Compound & Symmetry & Case & Functional & Valence band maximum below the vacuum level [eV] \\
\hline
MgWSiN$_{4}$ & No. 82 & (001) face, from the bulk band edges & ML-hybrid DFT (HSE06) & 7.08 \\
Ba$_{2}$ZrO$_{4}$ & No. 139 & (100) face, from the bulk band edges & ML-DFT (r2SCAN) & 4.30 \\